ML-r²SCAN+rVV10 with HSE06 band edges gives Fm-3m Ca(110) on Fm-3m RbI(100) (remark: this method failed a lab check) an electron barrier height of 0.38 eV.
ML-r²SCAN+rVV10 with HSE06 band edges predicts that an Ag(100) contact to monolayer GaTe (remark: this method failed a lab check) has an electron barrier height of 0.45 eV.
ML-HSE predicts that La7EuGe8Te8O48 (space group C2/m) has an estimated Eg of 1.51 eV.
ML-r²SCAN+rVV10 gives a ZrTe2 contact to monolayer GeS an unrelaxed separation energy per unit area of 0.28 J/m².
ML-HSE gives amorphous As23Ge27Se9Si11Te30 (remark: a learned potential made the glass) an estimated band gap excluding tail states of 1.50 eV.
ML-r²SCAN+rVV10 gives a Pd(100) contact to monolayer Bi2Te3 an unrelaxed separation energy per unit area of 2.42 J/m².
ML-r²SCAN+rVV10 gives the (312) surface of CaCdSe2 (space group I41/amd) (from the bulk band edges) an ionization energy of 5.13 eV.
ML-r²SCAN, quasi-harmonic to first order predicts that BaSi2O2N2 (space group Cmc21) has a direction-averaged linear expansion coefficient αL(300 K) computed with the r2SCAN functional of 6.6 ppm/°C.
ML-r²SCAN gives the BeTe(110)–MoP interface an interfacial energy of 1.54 J/m².
ML-r²SCAN with HSE06 band edges predicts that ZrCr2 on GaAs(001) (remark: this method failed a lab check) has an electron barrier height of 0.55 eV.
ML-HSE predicts that a substitutional N impurity at the Se site in molybdenum sulfide selenide (space group R3m) (remark: further charges may be stable) has a (0/-) level relative to the valence band maximum of 0.15 eV.
ML-r²SCAN predicts that Mn-doped Cu at 500 K has a Gibbs free energy of grain boundary segregation of -0.24 eV.
ML-r²SCAN+rVV10 gives In7Ge2P7 (space group R3m) an estimated Eg of 0.07 eV.
ML-r²SCAN+rVV10 with HSE06 band edges predicts that R-3 CaMgC2O6(10-11) on C2221 Y3TaO7(110) has a hole barrier from the film into the substrate of -0.93 eV.
ML-r²SCAN+rVV10 predicts that Rb2CeBiSe4 (space group P2/m) has an incompressibility of 36.8 GPa.
ML-HSE06 with spin–orbit coupling predicts that the In0.6875Al0.1875Ga0.125As–In0.125Al0.4375Ga0.4375P heterointerface (substrate: In0.375Al0.625As(001)) (remark: this method failed a lab check) has an electron barrier from the first layer into the second layer of 0.35 eV.
ML-r²SCAN+rVV10 predicts that NaSnSbSe3 (space group P21/m) has an estimated Eg of 0.79 eV.
ML-r²SCAN predicts that Hf4AuN2 (space group Cmcm) has an estimated Eg of 0.00 eV.
ML-r²SCAN+rVV10 with HSE06 band edges predicts that interstitial H in Ga7Se10 (space group R32) (under the most favorable growth conditions for the defect) (remark: further charges may be stable) has a defect formation energy at mid-gap of 1.29 eV.
ML-r²SCAN+rVV10 gives RuAl(110) on a rock salt-type LiCl(110) substrate (remark: this method failed a lab check) a work of separation of 0.62 J/m².
ML-r²SCAN with HSE06 band edges predicts that a substitutional Mg impurity at the Be site in BeZnSi2P4 (space group I-4) (remark: further charges may be stable) has a (+/0) level relative to the valence band maximum of 0.01 eV.
ML-r²SCAN gives the (31-1) Lu2Fe2CoSi surface (space group C2/m) an E_vac − EF of 3.67 eV.
ML-r²SCAN gives LaRuGe (space group P4/nmm) a ρ(300 K) of 69 μΩ-cm.
ML-r²SCAN predicts that Sr2HfRhO6 (space group P2221) has a plasma frequency ωp of 1.39 eV.
ML-r²SCAN predicts that the AlSb(110)–WNi4 interface has an interfacial energy of 0.49 J/m².
ML-HSE predicts that amorphous Ga26Se27Si47 (remark: a learned potential made the glass) has an estimated band gap excluding tail states of 2.08 eV.
ML-r²SCAN+rVV10 gives Ca2TaBr3O3 (space group P-1) a ΔEf of -2.73 eV atom⁻¹.
ML-r²SCAN gives amorphous SiO2/HfO2 with an oxide layer of 75% Al and 25% Rb (remark: a learned potential made the glass; this method failed a lab check; the HfO2 is largely crystalline) a threshold voltage shift ΔVth of -0.569 V.
ML-r²SCAN predicts that AgRuF5 (space group C2/c) has a hole eff. mass of 5.4 m_e.
ML-r²SCAN predicts that the (021) ScMg2 surface (space group Cmcm) has an E_vac − EF of 3.54 eV.
an ML model of a learned potential gives amorphous Ge44Sb7Se25Si9Te15 a mass density of 4.72 g cm⁻³.
ML-HSE gives the (1-11) surface of C18H20Cu2Br2N2O4S2 (space group P-1) (from the bulk band edges) an ionization energy of 6.00 eV.